Al0.0625Ga0.9375Sb/In0.5Al0.5As on InP0.9375Sb0.0625(001) was studied in ML-HSE06+SOC (remark: this method failed a lab check), where its hole barrier from the first layer into the second equals 1.1 eV.
Within ML-HSE06+SOC, In0.4375Ga0.5625As/In0.3125Al0.5Ga0.1875As on GaAs(001) (remark: this method failed a lab check) is found to have a hole barrier from the first layer into the second of 0.3 eV.
a Mg0.1875Cd0.125Zn0.6875O/In0.0625Al0.5Ga0.4375N heterostructure, coherently strained to (0001)-oriented In0.125Ga0.875N was studied in ML-HSE06+SOC (remark: this method failed a lab check), where its hole barrier from the first layer into the second equals 0.2 eV.
a Hg0.5Zn0.5Se0.5Te0.5/CdS1−xTex (x = 0.3125) heterostructure, coherently strained to (001)-oriented InAs was studied in ML-HSE06+SOC (remark: this method failed a lab check), where its hole barrier from the first layer into the second equals 0.4 eV.
Within ML-HSE06+SOC, Si0.8125Ge0.1875/Si0.0625Ge0.9375 on Si0.125Ge0.875(001) (remark: this method failed a lab check) is found to have a hole barrier from the first layer into the second of -0.4 eV.
Within ML-HSE06+SOC, In0.25Ga0.75As/Al0.1875Ga0.8125P0.5625Sb0.4375 on AlP(001) (remark: this method failed a lab check) is found to have a hole barrier from the first layer into the second of -0.2 eV.
Within ML-HSE06+SOC, In0.8125Al0.1875Sb/In0.875Al0.125Sb on InAs(001) (remark: this method failed a lab check) is found to have a hole barrier from the first layer into the second of 0.0 eV.
Within ML-HSE06+SOC, an InxGa1−xAs (x = 0.375)/In0.5Ga0.5As0.8125P0.1875 heterostructure, coherently strained to (001)-oriented InP (remark: this method failed a lab check) is found to have a hole barrier from the first layer into the second of 0.1 eV.
Within ML-HSE06+SOC, an InxGa1−xP (x = 0.6875)/In0.25Al0.75As0.75P0.25 heterostructure, coherently strained to (001)-oriented GaAs (remark: this method failed a lab check) is found to have a hole barrier from the first layer into the second of 0.0 eV.
a GaSb/In0.5625Ga0.4375As0.8125Sb0.1875 heterostructure, coherently strained to (001)-oriented GaSb was studied in ML-HSE06+SOC (remark: this method failed a lab check), where its hole barrier from the first layer into the second equals 0.3 eV.
Mg0.375Cd0.0625Zn0.5625O/In0.3125Al0.6875N on GaN(0001) was studied in ML-HSE06+SOC (remark: this method failed a lab check), where its hole barrier from the first layer into the second equals -0.2 eV.
an InxGa1−xAs (x = 0.5625)/In0.1875Al0.8125As0.5Sb0.5 heterostructure, coherently strained to (001)-oriented In0.1875Al0.8125As0.1875Sb0.8125 was studied in ML-HSE06+SOC (remark: this method failed a lab check), where its hole barrier from the first layer into the second equals 0.1 eV.
In0.5625Al0.1875Ga0.25P/Si0.96875Ge0.03125 on Ge(001) was studied in ML-HSE06+SOC (remark: this method failed a lab check), where its hole barrier from the first layer into the second equals -0.4 eV.
Within ML-HSE06+SOC, an In0.3125Al0.3125Ga0.375As0.4375Sb0.5625/ZnSe1−xTex (x = 0.5) heterostructure, coherently strained to (110)-oriented InP (remark: this method failed a lab check) is found to have a hole barrier from the first layer into the second of 0.9 eV.
Within ML-HSE06+SOC, In0.125Al0.8125Ga0.0625N/Al0.4375Ga0.5625N on ZnO(10−10) (remark: this method failed a lab check) is found to have a hole barrier from the first layer into the second of -0.2 eV.
Within ML-HSE06+SOC, an AlxGa1−xSb (x = 0.25)/InxAl1−xAs (x = 0.75) heterostructure, coherently strained to (001)-oriented GaAs0.75P0.25 (remark: this method failed a lab check) is found to have a hole barrier from the first layer into the second of 0.9 eV.